ML estimates for known or invented materials.

Task: estimate the ML-r2SCAN meta-GGA result for Ce1 Fe6 In6 Li1 in P-6m2.
Answer: B0 80 GPa